{"formula": "Sn₂Zn₃N₄Se", "sg": "Cmc2₁", "xc": "ML-r2SCAN+rVV10", "lattice contribution to the thermal conductivity at 300 K (directional average, single isotope per element, r2SCAN + BTE) [W m⁻¹ K⁻¹]": 23}
{"formula": "Sc₆MgSe₈S₂", "sg": "F222", "case": "at 300 K", "xc": "ML-r2SCAN+rVV10", "kL (no isotope scattering) [W m⁻¹ K⁻¹]": 4}